Estimates for ideal, clean interfaces

At the ML-r2SCAN+rVV10 level, Fm-3m Pt(111) on Pa-3 CuS2(100) shows a work of separation W$_{sep}$ of 1.85 J/m2. According to ML-r2SCAN+rVV10, Ti (10$\bar{1}$0) (P6$_3$/mmc) on Fe (100) (Im$\bar{3}$m) has a work of separation W$_{sep}$ of 5.24 J/m2. At the ML-r2SCAN+rVV10 level, NaMgAs (001) (P4/nmm) on ZnGa$_2$O$_4$ (100) (Fd$\bar{3}$m) shows a work of separation W$_{sep}$ of 1.2 J/m2. According to ML-r2SCAN+rVV10, Sc$_2$Si$_2$O$_7$ (110) (C2/m) on KMnF$_3$ (111) (Pm$\bar{3}$m) has a work of separation W$_{sep}$ of 1.1 J/m2. According to ML-r2SCAN+rVV10, Mg(0001) on Si2N2O(010) (sinoite structure) (remark: this method failed its lab check) has a work of separation W$_{sep}$ of 1.73 J/m2. At the ML-r2SCAN+rVV10 level, Zr$_2$InN (0001) (P6$_3$/mmc) on LaGa$_2$ (10$\bar{1}$1) (P6/mmm) shows a work of separation W$_{sep}$ of 2.83 J/m2. At the ML-r2SCAN+rVV10 level, Cu$_3$Au (111)/HfSiO$_4$ (100) (zircon structure) (remark: this method failed a lab check: a work of adhesion's change between two substrates) shows a work of separation W$_{sep}$ of 0.77 J/m2. According to ML-r2SCAN+rVV10, KTaO$_3$ (110) (Pm$\bar{3}$m) on Pb$_2$O$_3$ (100) (P2$_1$/c) has a work of separation W$_{sep}$ of 0.8 J/m2. At the ML-r2SCAN+rVV10 level, Na$_3$OCl (100) (Pm$\bar{3}$m) on AgGaSe$_2$ (101) (I$\bar{4}$2d) shows a work of separation W$_{sep}$ of 0.65 J/m2. At the ML-r2SCAN+rVV10 level, Y (0001)/BaO-terminated BaSnO$_3$ (001) (cubic perovskite structure) (remark: this method failed a lab check: a work of adhesion's change between two substrates) shows a work of separation W$_{sep}$ of 1.32 J/m2. At the ML-r2SCAN+rVV10 level, Ti$_2$InN (10$\bar{1}$0) (P6$_3$/mmc) on SnTe (100) (Fm$\bar{3}$m) (remark: this method failed a lab check: work of separation) shows a work of separation W$_{sep}$ of 0.75 J/m2. At the ML-r2SCAN+rVV10 level, Fd-3m Bi2Ru2O7(110) on Fm-3m Au(110) shows a work of separation W$_{sep}$ of 1.48 J/m2. According to ML-r2SCAN+rVV10, TlBiS$_2$ (10$\bar{1}$1) (R$\bar{3}$m) on ThS$_2$ (001) (Pnma) has a work of separation W$_{sep}$ of 0.89 J/m2. According to ML-r2SCAN+rVV10, Pt (001)/LiAlO$_2$ (100) (γ-LiAlO2 structure) (remark: this method failed a lab check: a work of adhesion's change between two substrates) has a work of separation W$_{sep}$ of 0.69 J/m2. At the ML-r2SCAN+rVV10 level, Na$_3$P (10$\bar{1}$0) (P6$_3$/mmc) on CeO$_2$ (111) (Fm$\bar{3}$m) shows a work of separation W$_{sep}$ of 0.62 J/m2. At the ML-r2SCAN+rVV10 level, TiN (001)/CeO$_2$ (110) (fluorite structure) (remark: this method failed a lab check: a work of adhesion's change between two substrates) shows a work of separation W$_{sep}$ of 1.99 J/m2.